Crystal & Symmetry & Functional & Phonon-limited resistivity at 300 K [μΩ cm] \\
\hline
Hf6NiSi2 & P-62m & ML-PBEsol with spin–orbit coupling & 56 \\
LaFe3Ni9Ag & P63/mmc & ML-DFT-PBEsol & 15 \\
GdNbFe2Si3Ni & Cmmm & ML-DFT-r2SCAN & 51 \\
La6YMg20Zn3P3 & Pmma & ML-PBEsol with spin–orbit coupling & 77 \\
HfIrAl & Cmcm & ML-DFT-r2SCAN & 33 \\
NbMoC2 & R-3m & ML-DFT-r2SCAN & 43 \\
FeBi3 & Pmmn & ML-DFT-PBEsol & 88 \\
PtCu4Al & F-43m & ML-DFT-r2SCAN & 9 \\
CaLaZn4 & Immm & ML-DFT-r2SCAN & 52 \\
Sc4SiC3 & P63/mmc & ML-DFT-r2SCAN & 32 \\
LaY2C4 & C2/m & ML-DFT-r2SCAN & 45 \\
Zn3InSb2Te4 & I4/m & ML-DFT-r2SCAN & 67 \\
LaMg2Ag2 & I4/mmm & ML-DFT-r2SCAN & 22 \\
LaCd2 & P6/mmm & ML-DFT-PBEsol & 50 \\
Tb4IrGa12 & Im-3m & ML-DFT-r2SCAN & 28 \\
Co21B6Sb2 & Fm-3m & ML-DFT-r2SCAN & 63 \\